Output of a DFT surrogate for possibly hypothetical materials.

Within ML-r²SCAN+rVV10, rhombohedral KLaTe$_{2}$(10-14) grown on Ruddlesden-Popper Ba$_{2}$ZrS$_{4}$(001) (remark: this method failed a lab check) is found to have a work of interfacial separation of 0.57 J m⁻².